Properties predicted by machine learning.

| compound | symmetry | method | direct absorption coefficient at 589 nm [per μm] |
|---|---|---|---|
| rhombohedral Pr4Si3S12 | R3c, rhombohedral | ML-r2SCAN shifted to the HSE06 gap | 0.0 |
| CsNa2SbBr6 | R3 | ML-r2SCAN shifted to the HSE06 gap + SOC | 0.0 |
| hexagonal Mn3AlO8 | P63mc, hexagonal | ML-r2SCAN+U shifted to the HSE06 gap | 0.4 |
| tetragonal AgCd3GaS5 | P4/m, tetragonal | ML-r2SCAN+rVV10 shifted to the HSE06 gap | 1.2 |
| orthorhombic RbNbV2O8 | Pnma, orthorhombic | ML-r2SCAN shifted to the HSE06 gap | 0.0 |
| triclinic VSbO5 | P1, triclinic | ML-r2SCAN+U+rVV10 shifted to the HSE06 gap | 0.0 |
| Na3TlCl6 | R3 | ML-r2SCAN shifted to the HSE06 gap | 0.0 |
| rhombohedral Sc3FeRh4O12 | R-3, rhombohedral | ML-r2SCAN+rVV10 shifted to the HSE06 gap | 0.0 |
| Ac2HfTe5 | I4/m | ML-r2SCAN shifted to the HSE06 gap | 15.3 |
| U2TiSiO10 | I-4 | ML-r2SCAN+U shifted to the HSE06 gap | 0.0 |
| trigonal Cs3NaZn2H8 | P-3m1, trigonal | ML-r2SCAN shifted to the HSE06 gap | 0.0 |
| HoSc3Cl12 | P3112 | ML-r2SCAN+rVV10 shifted to the HSE06 gap | 0.0 |
| triclinic CaCdH4C2Cl6 | P1, triclinic | ML-r2SCAN+rVV10 shifted to the HSE06 gap | 0.0 |
| monoclinic CuMgAlTe3 | P21/c, monoclinic | ML-r2SCAN+rVV10 shifted to the HSE06 gap | 0.5 |
| monoclinic Ba2Ti(OH)8 | P21/c, monoclinic | ML-r2SCAN shifted to the HSE06 gap | 0.0 |
| NaCa2MnH6 | P21 | ML-r2SCAN shifted to the HSE06 gap | 0.0 |
| monoclinic CaMg(SO4)2 | C2/m, monoclinic | ML-r2SCAN+U shifted to the HSE06 gap | 0.0 |
| triclinic K2Co(SO4)F3 | P-1, triclinic | ML-r2SCAN+U shifted to the HSE06 gap | 0.0 |
| C10H9AgF3N3O3S | P-1 | ML-r2SCAN+rVV10 shifted to the HSE06 gap | 0.0 |
| tetragonal Ce4ZrO10 | I4/m, tetragonal | ML-r2SCAN shifted to the HSE06 gap | 0.0 |
| Zn2Cr5(PTe4)6 | P-1 | ML-r2SCAN+U shifted to the HSE06 gap | 23.9 |
| monoclinic TlPaTiO5 | C2/c, monoclinic | ML-r2SCAN shifted to the HSE06 gap | 0.0 |
| triclinic C16H19NO3 | P-1, triclinic | ML-r2SCAN+rVV10 shifted to the HSE06 gap | 0.0 |
| orthorhombic Ba8Ca8BeHg7Sb16 | Cmc21, orthorhombic | ML-r2SCAN+rVV10 shifted to the HSE06 gap | 22.2 |
| trigonal BaNiF4 | P3m1, trigonal | ML-r2SCAN shifted to the HSE06 gap | 0.0 |
| Sn3CdS4 | P-43m | ML-r2SCAN shifted to the HSE06 gap | 7.1 |
| monoclinic Sr3Sb4O | P21/c, monoclinic | ML-r2SCAN+rVV10 shifted to the HSE06 gap | 32.4 |
| rhombohedral C9F6N12S4Zn4 | R3m, rhombohedral | ML-r2SCAN+rVV10 shifted to the HSE06 gap | 0.0 |
| Hf2IBr2Cl | Pmn21 | ML-r2SCAN+U+rVV10 shifted to the HSE06 gap | 14.9 |
| Ho2O(PO4) | C2/c | ML-r2SCAN shifted to the HSE06 gap | 0.1 |
| monoclinic K2CeUN4 | P2/m, monoclinic | ML-r2SCAN shifted to the HSE06 gap | 0.0 |
| YbV9Re6Cl8O8 | P21 | ML-r2SCAN+rVV10 shifted to the HSE06 gap | 13.1 |